NbCoRh (Ima2) was studied in ML-r2SCAN, where its plasma frequency equals 2.4 eV.
Within ML-r2SCAN, from the Fermi surface, Pr4Mn2As5 (P-3m1) is found to have a mean plasma frequency of 2.0 eV.
Within ML-r2SCAN, Ba8Ni2In (C2/m) is found to have a plasma frequency of 1.5 eV.
Within ML-r2SCAN, Lu3Ni6Ge2 (Im-3m) is found to have a plasma frequency of 1.9 eV.
Within ML-r2SCAN, Ta2V4GeAu (P21/m) is found to have a plasma frequency of 2.3 eV.
Ta3V2Ge3 (P63/mcm) was studied in ML-r2SCAN, where its plasma frequency equals 2.3 eV.
Within ML-r2SCAN, Sc2FeCuC (P4/mmm) is found to have a plasma frequency of 3.1 eV.
Within ML-r2SCAN, Sc3Th2TaN6 (C2/m) is found to have a plasma frequency of 4.7 eV.
Ni3AgBi16Mo4 (Imma) was studied in ML-r2SCAN+rVV10, where its plasma frequency equals 2.3 eV.
Within ML-r2SCAN, HoPt2Ge2 (P4/nmm) is found to have a plasma frequency of 4.9 eV.
Within ML-r2SCAN, TmZnB4 (Pbam) is found to have a plasma frequency of 4.1 eV.
Within ML-r2SCAN, SrZrZn4Cu3Sn (P213) is found to have a plasma frequency of 2.7 eV.